formula & space group & case & theory & remark & result \\
\hline
Ga$_2$ZnGeAs$_4$ & No. 112 & vacant Ga site, growth conditions giving the lowest defect formation energy & ML-r2SCAN+rVV10 with HSE06 band edges & further charges may be stable & E$_{form}$ (E$_F$ at midgap) 2.18 eV \\
ZrC$_2$O$_6$ & No. 15 & F-for-O substitution, growth conditions giving the lowest defect formation energy & ML-r2SCAN with HSE06 band edges & further charges may be stable & E$_{form}$ (E$_F$ at midgap) 0.77 eV \\
SnBi$_{12}$O$_{20}$ & No. 197 & N interstitial & an ML model of the study of a defect (r2SCAN, against HSE06's band edges) & further charges may be stable & ΔE$_f$ of the defect at midgap under optimal growth conditions for its formation 4.30 eV \\
CuYTe$_2$ & No. 156 & Fe-for-Cu substitution, growth conditions giving the lowest defect formation energy & ML-r2SCAN+rVV10 with HSE06 band edges & further charges may be stable & E$_{form}$ (E$_F$ at midgap) 0.80 eV \\
rock-salt AlN & - & S-for-N substitution, growth conditions giving the lowest defect formation energy & ML-r2SCAN with HSE06 band edges & further charges may be stable & E$_{form}$ (E$_F$ at midgap) 4.28 eV \\
K4MgP14 & P2/c & Pm on Mg's site, in the growth that favours it most & ML-r2SCAN+rVV10 with HSE06 band edges & further charges may be stable & E$_{form}$ (E$_F$ at midgap) 1.48 eV \\
BaBAsS4 & Pnma & N on S's site, in the growth that favours it most & ML-r2SCAN+rVV10 with HSE06 band edges & further charges may be stable & E$_{form}$ (E$_F$ at midgap) 2.69 eV \\
P & No. 6 & Si at a substitutional site, growth conditions giving the lowest defect formation energy & ML-r2SCAN with HSE06 band edges & further charges may be stable & E$_{form}$ (E$_F$ at midgap) 1.24 eV \\
In6MoO12 & R-3 & Cd on In's site & an ML model of the study of a defect (r2SCAN, against HSE06's band edges) & further charges may be stable & ΔE$_f$ of the defect at midgap under optimal growth conditions for its formation 1.37 eV \\
Ga2MoO6 & P42/mnm & Co on Mo's site, in the growth that favours it most & ML-r2SCAN with HSE06 band edges & further charges may be stable & E$_{form}$ (E$_F$ at midgap) 3.06 eV \\
Mg2SnSiAs4 & I-4 & P on Si's site, in the growth that favours it most & ML-r2SCAN with HSE06 band edges & further charges may be stable & E$_{form}$ (E$_F$ at midgap) 1.19 eV \\
Mo$_3$Bi$_2$O$_{12}$ & No. 14 & Cl interstitial & an ML model of the study of a defect (r2SCAN, against HSE06's band edges) & further charges may be stable & ΔE$_f$ of the defect at midgap under optimal growth conditions for its formation 2.10 eV \\